Estimates, from a fitted model

Columns: ML-estimated formation energy [eV atom⁻¹]; ML-estimated Young's modulus [GPa]
praseodymium silicide PrSi₄ is -0.35 122
cerium nitride CeN₆₆ is 0.16 5.4
Na₆Ta₅O₃F₂₅ is -3.31 40.6
Ba₂Nd₃Cu₆BiO₁₃ is -2.07 131
YIn₂ intermetallic is -0.56 83
Cs3YS3 is -1.76 24.4
nickel hydride NiH₂ is 0.01 158
TlP₃O₈ is -2.20 46.1
In₂Na₄O₆Sr is -1.99 93
N₂₀Na₂₆O is -0.21 47.2
cesium titanium osmium bromide Cs₈Ti₃OsBr₂₄ is -1.63 15.0
MgFeSiO₄F is -2.79 178
GdCo0.9Zn0.1O2.968 is -2.60 213
KH₅O₃ is -1.25 32.0
sodium silver selenide NaAgSe is -0.68 44.6
lead chloride PbCl (P4₂/ncm) is -0.85 22.3
KP3 is -0.31 22.3
Sn₀.₉₇Ge₀.₀₃Se is -0.44 44.5
AlC₃N₂ is -0.06 67
mercury zirconium fluoride HgZrF₆ is -3.07 30.8
InOI is -1.29 44.2
SiN is -1.19 189
Ag₃MgP₂HO₈ is -1.83 67
DyBe₁₂ intermetallic is -0.19 274